Task: estimate the ML-r2SCAN+rVV10 and r2SCAN result for Tl(ClO₃)₃ [R-3, no. 148].
Answer: polaron binding energy for electrons 159 meV